Machine-learning estimates for known or invented materials (not first-principles results)

[ML-r²SCAN] Sc4BiPd2 (Cmcm, #63): Drude plasma frequency = 2.24 eV